Estimated by a model fitted to DFT

P63/mmc PtSb(10-10) on P-4m2 InGaP2(001) [zincblende (100)]; surrogate r²SCAN+rVV10 (remark: this method failed a lab check: work of separation); interfacial work of separation: 1.22 J m-2
P63/mmc TiSe(10-10) on P4/mmm NbRu(110); surrogate r²SCAN+rVV10; interfacial work of separation: 2.74 J m-2
Na2S(110) [Fm-3m]/BiAlO3(11-20) [R3c]; surrogate r²SCAN+rVV10; interfacial work of separation: 1.12 J m-2
RbHoSe2(10-14) [R-3m]/TiNiSn(110) [F-43m]; surrogate r²SCAN+rVV10; interfacial work of separation: 1.12 J m-2
P-43m Cu3VSe4(100) on I-42m Cu2ZnGeSe4(001); surrogate r²SCAN+rVV10; interfacial work of separation: 0.96 J m-2
Co(100) [Fm-3m]/PdHg(110) [P4/mmm]; surrogate r²SCAN+rVV10; interfacial work of separation: 2.77 J m-2
VIr3(111) [Pm-3m]/MoO2(100) [P2_1/c]; surrogate r²SCAN+rVV10; interfacial work of separation: 2.88 J m-2
NaBr(100) [Fm-3m]/ZnAl2Te4(100) [I-4]; surrogate r²SCAN+rVV10; interfacial work of separation: 0.15 J m-2
MoP(10-10) [P-6m2]/KPrS2(0001) [R-3m]; surrogate r²SCAN+rVV10 (remark: this method failed a lab check: work of separation); interfacial work of separation: 0.42 J m-2
P6/mmm HfB2(11-20) on Fm-3m CaS(100); surrogate r²SCAN+rVV10 (remark: this method failed a lab check: work of separation); interfacial work of separation: 1.15 J m-2
Pm-3m ScPd3(100) on P4/nmm CaHI(001); surrogate r²SCAN+rVV10 (remark: this method failed a lab check: work of separation); interfacial work of separation: 0.69 J m-2
P6/mmm TiB2(10-12) on C2/m BaBiO3(10-1); surrogate r²SCAN+rVV10 (remark: this method failed a lab check: work of separation); interfacial work of separation: 4.27 J m-2
Rb2Se3(110) [Cmc2_1]/BaS3(101) [P-42_1m]; surrogate r²SCAN+rVV10; interfacial work of separation: 0.56 J m-2
La(111) coating on Mg-ended MgB2(0001); surrogate r²SCAN+rVV10 (remark: this method has passed no lab check, and failed one on pairs that react); interfacial work of separation: 1.8 J m-2
Pnma TiSi(001) on Pnma Cs2S(101); surrogate r²SCAN+rVV10 (remark: this method failed a lab check: work of separation); interfacial work of separation: 0.91 J m-2
P63/mmc Os(0001) on Pm-3m RuAl(110); surrogate r²SCAN+rVV10; interfacial work of separation: 5.52 J m-2